* P-3m1 Hf$_2$N$_2$S(0001)/F-43m ScPtSb(110) heterojunction: ML-r²SCAN+rVV10 with HSE06 band edges E$_v$(Hf$_2$N$_2$S) - E$_v$(ScPtSb) -1.78 eV
* P-4m2 InGaSb2(100) [zincblende (110)] on Fm-3m Xe(100): ML-r²SCAN+rVV10 with HSE06 band edges E$_v$(InGaSb$_2$) - E$_v$(Xe) 3.79 eV
* R-3m Bi$_2$Se$_3$(0001)/R-3m LiRhO$_2$(10-14) heterojunction: ML-r²SCAN+rVV10 with HSE06 band edges E$_v$(Bi$_2$Se$_3$) - E$_v$(LiRhO$_2$) 0.09 eV
* P6$_3$/m Ba$_4$Ta$_2$O$_9$(0001)/P3$_2$21 SiO$_2$(01-11) heterojunction, coincidence cell 2: ML-r²SCAN+rVV10 with HSE06 band edges E$_v$(Ba$_4$Ta$_2$O$_9$) - E$_v$(SiO$_2$) 4.32 eV
* Fm-3m AgBr(110)/Fdd2 Sr$_3$P$_4$(010) heterojunction: ML-r²SCAN+rVV10 with HSE06 band edges E$_v$(AgBr) - E$_v$(Sr$_3$P$_4$) -1.13 eV
* Pnma BiCuS$_2$(001)/P-3m1 Pr$_2$O$_3$(0001) heterojunction, coincidence cell 2: ML-r²SCAN+rVV10 with HSE06 band edges (remark: 4f levels left out) E$_v$(BiCuS$_2$) - E$_v$(Pr$_2$O$_3$) 1.12 eV
* R-3m KSmS$_2$(10-14)/P-3m1 SnS$_2$(0001) heterojunction: ML-r²SCAN+rVV10 with HSE06 band edges (remark: 4f levels left out) E$_v$(KSmS$_2$) - E$_v$(SnS$_2$) 1.59 eV
* Cmcm InPO$_4$(011)/P-42$_1$m BaS$_3$(101) heterojunction: ML-r²SCAN+rVV10 with HSE06 band edges E$_v$(InPO$_4$) - E$_v$(BaS$_3$) -2.45 eV
* Cmcm TlI(010) on R-3m RbHoSe2(10-11): ML-r²SCAN+rVV10 with HSE06 band edges (remark: 4f levels left out) E$_v$(TlI) - E$_v$(RbHoSe$_2$) 0.02 eV
* Fd-3m ZnGa$_2$O$_4$(100)/Fd-3m Si(110) heterojunction, coincidence cell 3: ML-r²SCAN+rVV10 with HSE06 band edges E$_v$(ZnGa$_2$O$_4$) - E$_v$(Si) -3.41 eV
* P-3m1 Nd$_2$O$_2$S(0001)/R-3m Sr$_2$NI(10-14) heterojunction: ML-r²SCAN+rVV10 with HSE06 band edges (remark: 4f levels left out) E$_v$(Nd$_2$O$_2$S) - E$_v$(Sr$_2$NI) -1.34 eV
* P6$_3$mc CdS(0001)B/Pn-3m SiC$_2$N$_4$(111) heterojunction, coincidence cell 2: ML-r²SCAN+rVV10 with HSE06 band edges E$_v$(CdS) - E$_v$(SiC$_2$N$_4$) 0.52 eV
* Pnnm OsAs2(010) on P63/mmc MoSe2(0001): ML-r²SCAN+rVV10 with HSE06 band edges E$_v$(OsAs$_2$) - E$_v$(MoSe$_2$) -0.38 eV
* P2$_1$/m ZrSe$_3$(001)/I-42d AgAlS$_2$(101) heterojunction: ML-r²SCAN+rVV10 with HSE06 band edges E$_v$(ZrSe$_3$) - E$_v$(AgAlS$_2$) 0.29 eV
* C2/c Y2MoO6(010) on F-43m BP(100): ML-r²SCAN+rVV10 with HSE06 band edges E$_v$(Y$_2$MoO$_6$) - E$_v$(BP) -2.46 eV
* Im-3 IrP3(110) on P42/mmc PtS(101): ML-r²SCAN+rVV10 with HSE06 band edges E$_v$(IrP$_3$) - E$_v$(PtS) 1.09 eV
* Ia-3 Dy$_2$O$_3$(110)/P4$_2$/m La$_2$Pd$_2$O$_5$(100) heterojunction: ML-r²SCAN+rVV10 with HSE06 band edges (remark: 4f levels left out) E$_v$(Dy$_2$O$_3$) - E$_v$(La$_2$Pd$_2$O$_5$) -0.87 eV
* R-3m RbHoSe$_2$(0001)/F-43m YNiSb(110) heterojunction: ML-r²SCAN+rVV10 with HSE06 band edges (remark: 4f levels left out) E$_v$(RbHoSe$_2$) - E$_v$(YNiSb) -0.02 eV
* F-43m BP(100)/Pnma Sb$_2$S$_3$(100) heterojunction: ML-r²SCAN+rVV10 with HSE06 band edges E$_v$(BP) - E$_v$(Sb$_2$S$_3$) 0.30 eV
* Fm-3m CaO(100)/Fm-3m PbSe(100) heterojunction: ML-r²SCAN+rVV10 with HSE06 band edges E$_v$(CaO) - E$_v$(PbSe) -1.77 eV
* Pm-3m Ca3BiN(110) on Pnma CaSnO3(010): ML-r²SCAN+rVV10 with HSE06 band edges E$_v$(Ca$_3$BiN) - E$_v$(CaSnO$_3$) 3.88 eV
* P63mc GaN(10-10) on P63/mmc MoSe2(0001): ML-r²SCAN+rVV10 with HSE06 band edges E$_v$(GaN) - E$_v$(MoSe$_2$) -0.95 eV
* I-4 Hg2GeSe4(001) on P21/c La2SiO5(100): ML-r²SCAN+rVV10 with HSE06 band edges E$_v$(Hg$_2$GeSe$_4$) - E$_v$(La$_2$SiO$_5$) 1.57 eV
* P6$_3$mc GaN(10-10)/Fd-3m La$_2$Hf$_2$O$_7$(110) heterojunction: ML-r²SCAN+rVV10 with HSE06 band edges E$_v$(GaN) - E$_v$(La$_2$Hf$_2$O$_7$) 1.29 eV
* F-43m ErNiSb(110) on F-43m InSb(110): ML-r²SCAN+rVV10 with HSE06 band edges (remark: 4f levels left out) E$_v$(ErNiSb) - E$_v$(InSb) 0.41 eV
* P2$_1$2$_1$2$_1$ BaSiO$_3$(001)/Cmcm BaZnOS(010) heterojunction: ML-r²SCAN+rVV10 with HSE06 band edges E$_v$(BaSiO$_3$) - E$_v$(BaZnOS) -1.32 eV
* Pmc2$_1$ AlInN$_2$(010) [wurtzite (10-10)]/P6$_3$mc ZnO(11-20) heterojunction: ML-r²SCAN+rVV10 with HSE06 band edges E$_v$(AlInN$_2$) - E$_v$(ZnO) 0.67 eV
* P4$_2$/nmc HfO$_2$(100)/Imma SiB$_3$(010) heterojunction: ML-r²SCAN+rVV10 with HSE06 band edges E$_v$(HfO$_2$) - E$_v$(SiB$_3$) -3.25 eV
* F-43m CdS(110)/I4/mmm Ca$_4$Sb$_2$O(001) heterojunction: ML-r²SCAN+rVV10 with HSE06 band edges E$_v$(CdS) - E$_v$(Ca$_4$Sb$_2$O) -1.69 eV
* Pnma SrCO3(001) on F-43m CdTe(111)B, fit 2: ML-r²SCAN+rVV10 with HSE06 band edges E$_v$(SrCO$_3$) - E$_v$(CdTe) -2.13 eV
* I-42d ZnCN$_2$(110)/P4$_2$/nmc ZrO$_2$(100) heterojunction: ML-r²SCAN+rVV10 with HSE06 band edges E$_v$(ZnCN$_2$) - E$_v$(ZrO$_2$) 1.10 eV
* R-3m La2GeI2(0001) on F-43m BP(110): ML-r²SCAN+rVV10 with HSE06 band edges E$_v$(La$_2$GeI$_2$) - E$_v$(BP) 0.61 eV